BaRu(BO3)2 in R-3c by ML-DFT-r2SCAN -> distance to the next conduction band of its spin 0.05 eV
monoclinic PuTiO$_3$Cl in C2/m, No. 12 by ML-DFT-r2SCAN -> distance to the next conduction band of its spin 0.01 eV
rhombohedral AgV$_2$(AsO$_4$)$_3$ in R$\bar{3}$c, No. 167 by ML-r²SCAN+U -> distance to the next conduction band of its spin 0.00 eV
SrAl2FeMoO7 in Pmm2 by ML-r²SCAN+U -> distance to the next conduction band of its spin 0.02 eV
rhombohedral AcFe(BO$_3$)$_2$ in R$\bar{3}$c, No. 167 by ML-DFT-r2SCAN -> distance to the next conduction band of its spin 0.01 eV
CoPtGa2O6 in C2/c by ML-r²SCAN+U -> distance to the next conduction band of its spin 0.09 eV
monoclinic NaCrP$_2$O$_6$ in C2/c, No. 15 by ML-r²SCAN+rVV10 -> distance to the next conduction band of its spin 0.02 eV
monoclinic Cs$_3$Ce$_2$BiTe$_6$ in C2/m, No. 12 by ML-r²SCAN+rVV10 -> distance to the next conduction band of its spin 0.00 eV
Zn2MnRu2O8 in C2/m by ML-DFT-r2SCAN -> distance to the next conduction band of its spin 0.05 eV
triclinic Mo$_3$O$_4$(PO$_4$)$_3$ in P$\bar{1}$, No. 2 by ML-r²SCAN+U -> distance to the next conduction band of its spin 0.03 eV
rhombohedral Tl$_4$Fe$_2$PoTe$_7$ in R$\bar{3}$, No. 148 by ML-r²SCAN+rVV10 -> distance to the next conduction band of its spin 0.02 eV
orthorhombic Cu$_3$PdO$_4$ in Fmmm, No. 69 by ML-r²SCAN+U -> distance to the next conduction band of its spin 0.13 eV
cubic ZnNiAl$_4$S$_8$ in F$\bar{4}$3m, No. 216 by ML-DFT-r2SCAN -> distance to the next conduction band of its spin 0.03 eV
CrAsF6 in R-3 by ML-r²SCAN+U -> distance to the next conduction band of its spin 0.18 eV
LiEuSiAgTe4 in P-3m1 by ML-r²SCAN+rVV10 -> distance to the next conduction band of its spin 0.36 eV
Ni7MnO16 in P-3m1 by ML-r²SCAN+U -> distance to the next conduction band of its spin 0.07 eV